Neural-network predictions for real and hypothetical materials (not calculations):

We ran ML-r2SCAN on RhAgO2 (R-3m) and found that its phonon contribution to the Helmholtz free energy (T = 298 K) is 34 meV/atom.
When La3Au2 (P-31m) is calculated with ML-r2SCAN (remark: probably metallic, and in good metals electrons carry most of the heat), the minimum lattice thermal conductivity κ_min is 0.30 W/(m·K).
We ran ML-r2SCAN on V4Ti4ZrLaSi6 (Pm) and found that its maximum plasma frequency is 2.2 eV.
When Ga2Sr3As4 (P21/m) is calculated with ML-r2SCAN with spin–orbit coupling, the spin splitting of the valence band is 0.0 meV.